| formula | theory | remark | result |
|---|---|---|---|
| Ba0.5Sr0.5Hf0.25Ti0.75O3/KNbO3 heterojunction, (001) orientation, at the in-plane lattice constant of Ba0.5Ca0.5Zr0.25Hf0.75O3 | an ML model of a dielectric-dependent hybrid + spin-orbit coupling | this method failed a lab check | conduction band offset ΔE_c (positive if lower in Ba0.5Sr0.5Hf0.25Ti0.75O3) -0.58 eV |
| β-Al1.25In0.25Ga0.5O3/β-AlIn0.25Ga0.75O3 heterojunction, (−201) orientation, at the in-plane lattice constant of β-Ga2O3 | an ML model of a dielectric-dependent hybrid + spin-orbit coupling | this method failed a lab check | conduction band offset ΔE_c (positive if lower in β-Al1.25In0.25Ga0.5O3) -0.14 eV |
| Ba0.5Pb0.5SnO3/SrHfO3 heterojunction, (001) orientation, at the in-plane lattice constant of BiAl0.75Ga0.25O3 | an ML model of a dielectric-dependent hybrid + spin-orbit coupling | this method failed a lab check | conduction band offset ΔE_c (positive if lower in Ba0.5Pb0.5SnO3) 2.45 eV |
| NaTaO3/KTa0.25Nb0.75O3 on SrTiO3(001) | an ML model of a dielectric-dependent hybrid + spin-orbit coupling | this method failed a lab check | conduction band offset ΔE_c (positive if lower in NaTaO3) -1.08 eV |
| BiInO3/BiScO3 heterojunction, (001) orientation, at the in-plane lattice constant of LaInO3 | an ML model of a dielectric-dependent hybrid + spin-orbit coupling | this method failed a lab check | conduction band offset ΔE_c (positive if lower in BiInO3) -0.02 eV |
| YInO3/K0.5Na0.5SbO3 heterojunction, (001) orientation, at the in-plane lattice constant of CaTiO3 | an ML model of a dielectric-dependent hybrid + spin-orbit coupling | this method failed a lab check | conduction band offset ΔE_c (positive if lower in YInO3) -2.97 eV |
| YScO3/SrTiO3 on CaZrO3(001) | an ML model of a dielectric-dependent hybrid + spin-orbit coupling | this method failed a lab check | conduction band offset ΔE_c (positive if lower in YScO3) -2.90 eV |
| β-Ga2O3/β-Al1.25In0.5Ga0.25O3 heterojunction, (010) orientation, at the in-plane lattice constant of β-Al0.75In0.25GaO3 | an ML model of a dielectric-dependent hybrid + spin-orbit coupling | this method failed a lab check | conduction band offset ΔE_c (positive if lower in β-Ga2O3) 0.40 eV |
| PbHfO3/Sr0.5Pb0.5HfO3 heterojunction, (001) orientation, at the in-plane lattice constant of Sr0.5Pb0.5ZrO3 | an ML model of a dielectric-dependent hybrid + spin-orbit coupling | this method failed a lab check | conduction band offset ΔE_c (positive if lower in PbHfO3) 0.87 eV |
| β-Al0.5In0.5GaO3/β-Ga2O3 heterojunction, (010) orientation, at the in-plane lattice constant of β-Al0.75Ga1.25O3 | an ML model of a dielectric-dependent hybrid + spin-orbit coupling | this method failed a lab check | conduction band offset ΔE_c (positive if lower in β-Al0.5In0.5GaO3) 0.18 eV |
| β-AlIn0.25Ga0.75O3/β-Al1.5In0.25Ga0.25O3 heterojunction, (001) orientation, at the in-plane lattice constant of β-Ga2O3 | an ML model of a dielectric-dependent hybrid + spin-orbit coupling | this method failed a lab check | conduction band offset ΔE_c (positive if lower in β-AlIn0.25Ga0.75O3) 0.33 eV |
| NaSbO3/KTa0.5Nb0.5O3 heterojunction, (001) orientation, at the in-plane lattice constant of LSAT | an ML model of a dielectric-dependent hybrid + spin-orbit coupling | this method failed a lab check | conduction band offset ΔE_c (positive if lower in NaSbO3) 0.49 eV |